These calculated values have been blurred a little, so none is exact

diamond cubic elemental silicon (Fd-3m), phosphorus–vacancy defect pair (P_Si–V_Si)
functional: approximate HSE
remark: the host may rearrange around v_Si(-2)
binding energy (positive if they attract) (Fermi level at the conduction band's bottom): 1.78 eV

4H-carborundum (P63mc), boron–germanium defect pair (B_C–Ge_Si)
functional: approximate HSE
binding energy (positive if they attract) (Fermi level at mid-gap): 0.55 eV

zinc-blende gallium(III) arsenide (F-43m), arsenic–zinc defect pair (As_Ga–Zn_Ga)
functional: approximate HSE
binding energy (positive if they attract) (As_Ga(+2) + Zn_Ga(-1) → As_Ga–Zn_Ga(+1)): 0.47 eV

HfO2 (hafnium dioxide) (Pca21), nitrogen–vacancy defect pair (N_O–V_O)
functional: approximate HSE
remark: a level of N_O–v_O may be missing
binding energy (positive if they attract) (N_O(-1) + v_O(+1) → N_O–v_O(0)): 0.64 eV

beta-trisilicon tetranitride, silicon–silicon defect pair (Si_N–Si_N)
functional: approximate HSE
binding energy (positive if they attract) (Si_N(+1) + Si_N(+1) → Si_N–Si_N(+2)): -0.12 eV

ordered Hf0.5Zr0.5O2 (Pc), tungsten–yttrium defect pair (W_Hf–Y_Zr), alloy with ordered site occupancy
functional: approximate HSE
binding energy (positive if they attract) (W_Hf(+2) + Y_Zr(-1) → W_Hf–Y_Zr(+1)): 0.69 eV

wurtzite aluminium nitride, scandium–titanium defect pair (Sc_Al–Ti_Al)
functional: approximate HSE
binding energy (positive if they attract) (Sc_Al(0) + Ti_Al(0) → Sc_Al–Ti_Al(0)): -0.47 eV

hexagonal gallium(III) nitride, indium–manganese defect pair (In_Ga–Mn_Ga)
functional: approximate HSE
binding energy (positive if they attract) (In_Ga(0) + Mn_Ga(+1) → In_Ga–Mn_Ga(+1)): 0.34 eV

α-quartz SiO2 (P3221), Zr on Si's site next to interstitial F
functional: approximate HSE
remark: Zr_Si–F_i can rearrange into a lower defect; F_i can rearrange into a lower defect
binding energy (positive if they attract) (between neutral defects): 0.52 eV

diamond (carbon), nitrogen–hydrogen defect pair (N_C–H_i)
functional: approximate HSE
binding energy (positive if they attract) (N_C(+1) + H_i(0) → N_C–H_i(+1)): 1.23 eV

monoclinic zirconium oxide (P21/c), chlorine–strontium defect pair (Cl_O–Sr_Zr)
functional: approximate HSE
remark: the host may rearrange around Sr_Zr(0)
binding energy (positive if they attract) (between neutral defects): 4.15 eV

CuAu-I ordered In0.5Ga0.5As, beryllium–vacancy defect pair (Be_Ga–V_Ga), alloy with ordered site occupancy
functional: approximate HSE
remark: Be_Ga–v_Ga(0) can rearrange into a lower defect; the host may rearrange around Be_Ga–v_Ga(0); Be_Ga–v_Ga can rearrange into a lower defect; v_Ga can rearrange into a lower defect
binding energy (positive if they attract) (Fermi level at the valence band's top): -0.02 eV